Calculated results with some random noise added

approximate HSE06 predicts that Hf on Al's site next to interstitial H in θ-Al2O3 (C2/m) has a transition level ε(+2/0) measured from the VBM of 3.04 eV. approximate r²SCAN predicts that diffusion of interstitial tin in α-quartz SiO₂ (neutral charge state) (remark: r2SCAN's barrier changed by +0.57 eV from the smaller supercell to the larger, so it may not be converged in the cell's size; The lowest form's or the saddle's largest moves, in the smaller cell and then in HSE06, add up to over 0.8 Å, so HSE06's value is less sure) has a ΔEm ([0 0 1] direction) of 0.93 eV. approximate HSE06 gives the S_C–Cᵢ pair in 4H-SiC (remark: S_C–C_i(0) has rearranged away from the named sites) an Eb for EF = Ev + Eg/2 (isolated defects minus complex) of 0.53 eV. approximate HSE06 gives In on Hf's site next to Mg on Hf's site in monoclinic HfO2 (P21/c) (remark: the host may rearrange around In_Hf–Mg_Hf(+1); the host may rearrange around In_Hf–Mg_Hf(0)) a transition level ε(+1/0) measured from the VBM of 0.47 eV. approximate HSE06 predicts that the Mg_Zr–Vac_O pair in monoclinic ZrO₂ (P2₁/c) has an Eb for neutral defects (isolated defects minus complex) of 6.39 eV. approximate HSE06 gives the In_Ga–S_O pair in beta-Ga₂O₃ (C2/m) a transition level ε(+2/0) measured from the VBM of 1.75 eV. approximate HSE06 gives Ta on Hf's site next to Y on Zr's site in HfZrO4 (Pc) (an ordered alloy) a transition level ε(0/-1) measured from the VBM of 5.3 eV.